ML-r2SCAN+rVV10 predicts that BL Cr$_{3}$Te$_{4}$ (remark: this method failed a lab check) has a work of adhesion (W$_{ad}$) of 0.390 J m⁻².